Values estimated by a neural network for real and hypothetical materials (not calculations).

At the ML-DFT-r2SCAN level, Ta2MnV2Co3 in C2/m shows an interband ε2 (2 eV) of 31.

At the ML-DFT-r2SCAN level, Mo₂NiZr₃ in P4/mmm shows an interband ε2 (2 eV) of 19.

According to ML-DFT-r2SCAN, Ca₂IrZn₇ in P4̄m2 has an interband ε2 (2 eV) of 12.

According to ML-DFT-r2SCAN, AlBa₈ in I4/mmm has an interband ε2 (2 eV) of 9.

At the ML-DFT-r2SCAN level, Pd₄RbSc₃ in R3̄m shows an interband ε2 (2 eV) of 8.

At the ML-r2SCAN+rVV10 level, FMoTe₂ in Cm shows an interband ε2 (2 eV) of 11.

According to ML-DFT-r2SCAN, AsBRh₃Sr in Cmcm has an interband ε2 (2 eV) of 19.

At the ML-r2SCAN+rVV10 level, InPu₅Se₄ in I4/m shows an interband ε2 (2 eV) of 11.